Rough figures, taken from calculations and perturbed at random.

Note that the approximate DFT-r2SCAN shift in band alignment of AlN with respect to GaN for Sc in place of Al or Ga at the interface of AlN on GaN(0001) (2.85×10¹⁴ per cm²) is 0.0 eV.
We consider V_Ru-mediated Re_Ru diffusion in hcp Ru (P63/mmc, #194), for which the approximate DFT-r2SCAN solute–vacancy binding energy E_b (E_b > 0 for attraction) is about 0.1 eV.
The value we adopt for the approximate DFT-HSE06 segregation energy from bulk In0.25Ga0.75N of Zn incorporated on Ga or In sites at the In0.25Ga0.75N/GaN(0001) heterojunction interface (2.85×10¹⁴/cm²) is about 0.0 eV.
At the approximate r2SCAN (Ansatz, on a learned potential's structure, coarse mesh) level, the segregation energy per defect for structure II of the Σ3(111) boundary in W containing a monovacancy on the tight site is about -3.97 eV.
[approximate DFT-HSE06] The E_b (neutral defects, > 0 is attractive) for Ge on Ga's site next to Mg on Ga's site in wurtzite GaN (P63mc) is about 3.34 eV.
In this work, the valence band offset ΔE_v (positive if lower in BP) for the K2Se (110) (Fm-3m)/BP (110) (F-43m) heterojunction at the approximate r2SCAN+rVV10 with HSE06 band edges level is about -1.55 eV.
Density functional theory with approximate DFT-r2SCAN puts the E_mig for 3D diffusion for Ca_i migration in anatase TiO2 (I41/amd, #141, +2 charge state) at about 0.6 eV.
With exchange and correlation described by approximate HSE06 (Ansatz, on a learned potential's structure, mesh ang: 24), the segregation energy per defect for a Σ9(114) grain boundary in W, second form, with Cl for its roomy atom is about -2.66 eV.
Approximate DFT-HSE06 predicts the ΔE_seg (bulk Ge → interface) for substitutional In on Ge or Si sites at the Ge/Si(110) interface (1.59×10¹⁴/cm²) to be -0.05 eV.
Note that the approximate DFT-HSE06 charge-state transition level (-/3-) referenced to the VBM for the lithium–lithium complex (LiGa–LiGa) in beta-Ga2O3 (C2/m, #12) is about 2.1 eV.
The table lists the approximate DFT-HSE06 metastable charge-state transition level (2+/+) under the CBM for the magnesium–vacancy complex (MgZn–VO) in wurtzite ZnO as about 0.93 eV.
The charge-state transition level (-/2-) referenced to the VBM obtained with approximate PBE0 for the aluminum–carbon complex (AlSi–CN) in sinoite (Si2N2O) is about 3.94 eV.
Estimated barrier height Φ_Bp for a NiAs/3C-SiC (100) Schottky junction (remark: this method failed its lab check) (approximate r2SCAN with HSE06 band edges): 2.09 eV.
Note on an oxygen–zirconium divacancy (VO–VZr) in zircon-type ZrSiO4 (remark: v_O–v_Zr(-4) may not be converged; v_Zr(-4) may not be converged): E_b (V_O^0 + V_Zr^4- → (V_O-V_Zr)^4-, > 0 is attractive) with approximate DFT-HSE06 is about 0.8 eV.
This section concerns the 2D heterostructure GaS/WTe2 (remark: this method failed a lab check: barrier for holes), whose valence band offset ΔE_v (positive if lower in GaS) in approximate r2SCAN+rVV10 with HSE06 band edges is about 2.15 eV.
